Machine-learning estimates, not calculations

crystal & space group & case & theory & E_bind (neutral pair from neutral constituents, > 0 is attractive) [eV] \\
\hline
zinc-blende Si0.5Ge0.5 & F-43m & boron-silver pair (B_Ge–Ag_Ge), ordered mixed crystal & ML-HSE & 0.43 \\